Estimated by a model fitted to DFT

With ML-estimated r2SCAN+rVV10, we obtain for Ge(111)/TbN(100) a work of separation of 1.3 J/m².
Calculations on Co<sub>2</sub>MnAl(100)/TiN(100) with ML-estimated r2SCAN+rVV10 yield a work of separation of 3 J/m².
Calculations on I4/mmm WSi2(001) on P6/mmm TaB2(10-11) with ML-estimated r2SCAN+rVV10 yield a work of separation of 2.7 J/m².
With ML-estimated r2SCAN+rVV10, we obtain for Cmcm BaPd(010) on Pm-3m ScPt(110) a work of separation of 1.4 J/m².